Properties predicted by machine learning for real and hypothetical materials (not calculations):

[ML-r²SCAN with HSE06 band edges] CaSi/ZnO(0001) (remark: this method failed a lab check): φ_Bn = -0.77 eV